Within ML-r2SCAN, RuRhGa2 [Fm-3m] is found to have an elastic constant (C11) of 367 GPa.
Within ML-r²SCAN+rVV10, CsLiPbS2 [C2/m] is found to have an elastic constant (C11) of 33 GPa.
VAg4MoSe8 (vanadium silver molybdenum selenide) [P-42m, No. 111] was studied in ML-r²SCAN+rVV10, where its elastic constant (C11) equals 40 GPa.
Within ML-r²SCAN+U, Pb2FeTiO6 [C2/c] is found to have an elastic constant (C11) of 220 GPa.
Within ML-r2SCAN, ordered CsSe3.2S4.8 [P6/mmm, No. 191] is found to have an elastic constant (C11) of 22 GPa.
Within ML-r2SCAN, the Sr-V-Sn compound SrVSn [P4/nmm, No. 129] is found to have an elastic constant (C11) of 84 GPa.
Within ML-r²SCAN+U, Ra3Si2VO8 [P-3m1, No. 164] is found to have an elastic constant (C11) of 170 GPa.
Within ML-r2SCAN, Ta2Zn4SiAl3 [P-4m2, No. 115] is found to have an elastic constant (C11) of 237 GPa.
the La-Mg-Ga compound La2Mg6Ga3 [P-62m, No. 189] was studied in ML-r2SCAN, where its elastic constant (C11) equals 79 GPa.
Ba3CrN4 (barium chromium nitride) [Pbca, No. 61] was studied in ML-r2SCAN, where its elastic constant (C11) equals 105 GPa.
Sr2Ge3InAl4 [P-4m2, No. 115] was studied in ML-r2SCAN, where its elastic constant (C11) equals 77 GPa.
Within ML-r²SCAN+rVV10, La8Ag2N (lanthanum silver nitride) [C2/m, No. 12] is found to have an elastic constant (C11) of 54 GPa.
the Y-Pt-In compound YPt4In6 [P-6m2, No. 187] was studied in ML-r2SCAN, where its elastic constant (C11) equals 159 GPa.
Within ML-r2SCAN, the Sr-Pt-Zn compound SrPt2Zn [R-3m, No. 166] is found to have an elastic constant (C11) of 194 GPa.
Within ML-r2SCAN, Ge3Au4In [P4/mmm] is found to have an elastic constant (C11) of 124 GPa.
the Ir-Co-Ga compound Ir2CoGa [P4/mmm, No. 123] was studied in ML-r2SCAN, where its elastic constant (C11) equals 382 GPa.
Pd4Sn4Zn2BaS2 [Cccm, No. 66] was studied in ML-r2SCAN, where its elastic constant (C11) equals 124 GPa.
Ca5P2TeSe [Cmc21, No. 36] was studied in ML-r2SCAN, where its elastic constant (C11) equals 92 GPa.
Within ML-r²SCAN+rVV10, Pd2FrS6 (palladium francium sulfide) [C2/m, No. 12] is found to have an elastic constant (C11) of 43 GPa.
Within ML-r2SCAN, Sc7In2Se7 [Pm] is found to have an elastic constant (C11) of 97 GPa.
the Sn-Rh-Pt-Au compound Sn4RhPtAu2 [P2/m, No. 10] was studied in ML-r2SCAN, where its elastic constant (C11) equals 149 GPa.
Bi2Fe2Nb4Ca4P3 [I4mm, No. 107] was studied in ML-r2SCAN, where its elastic constant (C11) equals 143 GPa.
Within ML-r2SCAN, EuPdGe3 (europium palladium germanide) [I4mm, No. 107] is found to have an elastic constant (C11) of 120 GPa.
Ba2Sc2Si3O10S [Pca21] was studied in ML-r2SCAN, where its elastic constant (C11) equals 161 GPa.